Rough figures, taken from calculations and perturbed at random

With approximate HSE06 hybrid DFT, we obtain for a sulfur divacancy in tungstenite (tungsten disulphide) (P6_3/mmc) (remark: v_S–v_S(-2) has its parts in two layers) a transition level ε(-1/-2) measured from the VBM of 1.69 eV. With approximate HSE06 hybrid DFT, we obtain for a pair made of a substitutional N atom and a H interstitial in diamond (carbon) a pair binding energy for neutral pair from neutral constituents (positive means attraction) of 4.15 eV. With approximate HSE06 hybrid DFT, we obtain for a pair made of a substitutional P atom and a substitutional Sn atom in α-germanium a pair binding energy for P_Ge^{+1} + Sn_Ge^{0} -> (P_Ge–Sn_Ge)^{+1} (positive means attraction) of -0.27 eV. With approximate HSE06 hybrid DFT, we obtain for a pair made of Ge replacing Si and S replacing C in 4H-silicon carbide (P6_3mc) a transition level ε(+2/+1) measured down from the CBM of 0.77 eV. Calculations on a pair made of a N-on-B antisite and a H interstitial in h-boron nitride with approximate HSE06 hybrid DFT (remark: some electrons of N_B–H_i(-3) may be the host's own; N_B–H_i(-3) may not be converged; the host may rearrange around N_B(-1)) yield a pair binding energy for N_B^{-1} + H_i^{-1} + e⁻ -> (N_B–H_i)^{-3} (positive means attraction) of 2.32 eV. With approximate r2SCAN meta-GGA, we obtain for La hopping between interstitial positions in zincblende gallium antimonide (F-43m) (3+ charge state) a migration barrier in all three dimensions of 1.85 eV. With approximate HSE06 hybrid DFT, we obtain for N on O's site next to a vacancy of Mg in MgO (Fm-3m) (remark: N_O–v_Mg can rearrange into a lower defect) a transition level ε(-1/-2) measured from the VBM of 2.3 eV. With approximate HSE06 hybrid DFT, we obtain for a pair made of F replacing O and Ge replacing Zr in monoclinic zirconium dioxide (P2_1/c) a pair binding energy for Fermi level at the host's own trapped hole's level (positive means attraction) of -0.01 eV.